Machine-learning estimates, not calculations

ML-estimated r²SCAN+rVV10 predicts that P-6m2 MoP(0001) on C2/m Ni3Sn4(001) has an interfacial work of separation of 4 J/m^2. ML-estimated r²SCAN+rVV10 gives I41/amd YSi2(001) on Fd-3m MgAl2O4(100) (remark: this method failed a lab check: work of separation) an interfacial work of separation of 1.7 J/m^2. ML-estimated r²SCAN+rVV10 predicts that Cd(0001) deposited on thortveitite-structured Y2Si2O7(110) (remark: this method failed a lab check: a work of adhesion's change between two substrates) has an interfacial work of separation of 0.6 J/m^2. ML-estimated r²SCAN+rVV10 gives TiAl(101) on AlPO4(0001) (remark: this method failed a lab check: work of separation) an interfacial work of separation of 2 J/m^2. ML-estimated r²SCAN+rVV10 gives Ba2In2O5(100) on Rh2S3(100) an interfacial work of separation of 1.7 J/m^2. ML-estimated r²SCAN+rVV10 gives YAg(100) on Mo5Ge3(100) an interfacial work of separation of 3 J/m^2. ML-estimated r²SCAN+rVV10 predicts that I-4 Ni3P(100) on Fd-3m C(111) (remark: this method failed a lab check: work of separation) has an interfacial work of separation of 4.3 J/m^2. ML-estimated r²SCAN+rVV10 gives Fe(110) on Sr2Nb5O9(001) an interfacial work of separation of 2.1 J/m^2. ML-estimated r²SCAN+rVV10 gives CoGe(110) on Cu2ZnSnS4(100) (remark: this method failed a lab check: work of separation) an interfacial work of separation of 1.8 J/m^2. ML-estimated r²SCAN+rVV10 gives Bi(0001) on rhombohedral InSe(0001) (remark: this method failed a lab check: work of separation) an interfacial work of separation of 0.3 J/m^2. ML-estimated r²SCAN+rVV10 predicts that Fd-3m SrPd2(100) on R-3 La4Ti3O12(10-14) (remark: this method failed a lab check: work of separation) has an interfacial work of separation of 1.8 J/m^2. ML-estimated r²SCAN+rVV10 predicts that cubic CdS(110) on perovskite CaSnO3(010) has an interfacial work of separation of 0.7 J/m^2.